Surrogate-model predictions

With ML-estimated HSE06, we obtain for the nearest-neighbour configuration of a single Y atom replacing Zr and the C-on-Zr substitution in monoclinic ZrO2 (P21/c) (remark: shallow levels aren't counted) a +3/+2 level relative to the VBM of 0.22 eV.
With ML-predicted HSE06, we obtain for a nearest-neighbor pair of interstitial chlorine and a N_Ge substitution in Ge-I a binding energy for E_F pinned at mid-gap of 1.91 eV.
With ML-predicted HSE06, we obtain for tin replacing a hafnium atom paired with a Mn_i interstitial in monoclinic HfO2 (P21/c) a binding energy (positive if they attract) (Sn_Hf(0) + Mn_i(+1) → Sn_Hf–Mn_i(+1)) of 0.28 eV.
With ML-predicted HSE06, we obtain for substitutional Cu on the Hf site in the first coordination shell of La on the Hf sublattice in Hf0.5Zr0.5O2 in hafnia's polar orthorhombic form, with Hf and Zr in alternate (001) planes a binding energy of the complex formed via Cu_Hf(-3) + La_Hf(-1) → Cu_Hf–La_Hf(-4) of -0.1 eV.
Calculations on a nearest-neighbor pair of interstitial Cr and a Sn atom occupying an Al site in wurtzite AlN with ML-HSE06 (remark: shallow levels aren't counted) yield a ε(0/-1) above the valence band maximum of 4.48 eV.
With ML-estimated HSE06, we obtain for Li on the Ce sublattice directly beside interstitial K in fluorite CeO2 (remark: shallow levels aren't counted) a ε(0/-1) above the valence band maximum of 1.35 eV.
Calculations on the F_Te-Si_Zn complex in zinc-blende ZnTe with ML-estimated HSE06 yield a defect-pair binding energy for F_Te(-1) + Si_Zn(0) → F_Te–Si_Zn(-1) of 1.14 eV.
Calculations on the Mn_Al-V_Al pair in the -2 charge state in θ-Al2O3 with ML-estimated HSE06 yield a long-range migration barrier of 2.77 eV.
With ML-predicted HSE06, we obtain for the first-neighbour pair formed by Mn on the Ga sublattice and one Na atom in place of a host Ga atom in beta-Ga2O3 (C2/m) a pair binding energy at total charge -1 of 1.11 eV.
Calculations on a nearest-neighbor pair of a Pt_C substitution and B on the C site in 4H-SiC with ML-estimated HSE06 (remark: shallow levels aren't counted) yield a position of the -1/-2 level above the VBM of 2.79 eV.
With surrogate HSE06, we obtain for a Ge_Si substitution paired with interstitial Cu in α-quartz SiO2 (remark: shallow levels aren't counted) a +1/-1 level, VBM-referenced of 5.02 eV.
With estimated HSE06, we obtain for interstitial Co next to interstitial Ni in silicon a binding energy (positive if they attract) (Fermi level at mid-gap) of 0.11 eV.
With estimated HSE06, we obtain for Se occupying one N site as a nearest neighbour of substitutional B on the Ga site in wurtzite GaN a binding energy with the Fermi level at mid-gap of 0.83 eV.
Calculations on Ca on Zn's site next to In on O's site in crystalline InGaZnO4, with Ga and Zn ordered in rows with surrogate HSE06 yield a binding energy (Fermi level at the valence band's top) of 0.59 eV.
With ML-estimated HSE06, we obtain for Hf in place of one In atom beside a Ga_O substitution in bixbyite In2O3 (remark: shallow levels aren't counted) a location of ε(+6/+4) above the valence band edge of 1.06 eV.
Calculations on the C_O-Ga_Sc complex in bixbyite Sc2O3 with ML-estimated HSE06 yield a binding energy with the Fermi level at the conduction band's bottom of 0.13 eV.